At the ML-HSE06 + spin-orbit coupling level, the In0.25Ga0.75As0.75Sb0.25/In0.75Al0.25As0.9375P0.0625 heterojunction, pseudomorphic on In0.75Al0.25P(001) (remark: this method failed a lab check) shows a valence band offset ΔE_v (positive if lower in In0.75Al0.25As0.9375P0.0625) of 0.36 eV.
At the ML-HSE06 + spin-orbit coupling level, GaP0.6875Sb0.3125/In0.3125Ga0.6875As0.125P0.875 on GaAs(001) (remark: this method failed a lab check) shows a valence band offset ΔE_v (positive if lower in In0.3125Ga0.6875As0.125P0.875) of 0.52 eV.
According to ML-HSE06 + spin-orbit coupling, the GaP/Al0.25Ga0.75P heterojunction, pseudomorphic on AlP(110) (remark: this method failed a lab check) has a valence band offset ΔE_v (positive if lower in Al0.25Ga0.75P) of 0.16 eV.
According to ML-HSE06 + spin-orbit coupling, the ZnSe/Al0.5625Ga0.4375As0.625Sb0.375 heterojunction, pseudomorphic on Zn0.5Mg0.5S(110) (remark: this method failed a lab check) has a valence band offset ΔE_v (positive if lower in Al0.5625Ga0.4375As0.625Sb0.375) of -1.41 eV.
At the ML-HSE06 + spin-orbit coupling level, the Si0.34375Ge0.65625/Si0.4375Ge0.5625 heterojunction, pseudomorphic on Si0.46875Ge0.53125(110) (remark: this method failed a lab check) shows a valence band offset ΔE_v (positive if lower in Si0.4375Ge0.5625) of 0.10 eV.
According to ML-HSE06 + spin-orbit coupling, the MgS0.9375Se0.0625/In0.75Ga0.25P heterojunction, pseudomorphic on GaAs(001) (remark: this method failed a lab check) has a valence band offset ΔE_v (positive if lower in In0.75Ga0.25P) of -2.00 eV.
At the ML-HSE06 + spin-orbit coupling level, the AlAs0.6875Sb0.3125/GaAs0.9375P0.0625 heterojunction, pseudomorphic on In0.25Al0.75As(001) (remark: this method failed a lab check) shows a valence band offset ΔE_v (positive if lower in GaAs0.9375P0.0625) of -0.16 eV.
According to ML-HSE06 + spin-orbit coupling, CdS0.25Se0.0625Te0.6875/In0.4375Al0.375Ga0.1875As on Cd0.375Mg0.625Te(001) (remark: this method failed a lab check) has a valence band offset ΔE_v (positive if lower in In0.4375Al0.375Ga0.1875As) of -0.42 eV.
At the ML-HSE06 + spin-orbit coupling level, the Al0.3125Ga0.6875As/In0.25Ga0.75As0.125P0.875 heterojunction, pseudomorphic on GaAs(110) (remark: this method failed a lab check) shows a valence band offset ΔE_v (positive if lower in In0.25Ga0.75As0.125P0.875) of 0.18 eV.
According to ML-HSE06 + spin-orbit coupling, the In0.8125Ga0.1875As/In0.9375Ga0.0625As heterojunction, pseudomorphic on InP(001) (remark: this method failed a lab check) has a valence band offset ΔE_v (positive if lower in In0.9375Ga0.0625As) of -0.04 eV.
At the ML-HSE06 + spin-orbit coupling level, the AlAs0.0625P0.9375/In0.5Ga0.5P heterojunction, pseudomorphic on GaAs(001) (remark: this method failed a lab check) shows a valence band offset ΔE_v (positive if lower in In0.5Ga0.5P) of -0.38 eV.
At the ML-HSE06 + spin-orbit coupling level, the GaAs0.75Sb0.25/Hg0.5Zn0.5S0.875Se0.125 heterojunction, pseudomorphic on GaAs(001) (remark: this method failed a lab check) shows a valence band offset ΔE_v (positive if lower in Hg0.5Zn0.5S0.875Se0.125) of 1.24 eV.
At the ML-HSE06 + spin-orbit coupling level, the Al0.8125Ga0.1875As0.625Sb0.375/In0.5Al0.5As heterojunction, pseudomorphic on In0.1875Al0.8125As(001) (remark: this method failed a lab check) shows a valence band offset ΔE_v (positive if lower in In0.5Al0.5As) of 0.30 eV.
According to ML-HSE06 + spin-orbit coupling, the In0.875Ga0.125As/In0.1875Al0.8125As0.125Sb0.875 heterojunction, pseudomorphic on InAs(001) (remark: this method failed a lab check) has a valence band offset ΔE_v (positive if lower in In0.1875Al0.8125As0.125Sb0.875) of -0.25 eV.
According to ML-HSE06 + spin-orbit coupling, the In0.1875Ga0.8125P/Si0.03125Ge0.96875 heterojunction, pseudomorphic on In0.0625Ga0.9375As(001) (remark: this method failed a lab check) has a valence band offset ΔE_v (positive if lower in Si0.03125Ge0.96875) of -0.85 eV.
According to ML-HSE06 + spin-orbit coupling, the Si0.75Ge0.25/Si heterojunction, pseudomorphic on ZnSe(001) (remark: this method failed a lab check) has a valence band offset ΔE_v (positive if lower in Si) of 0.14 eV.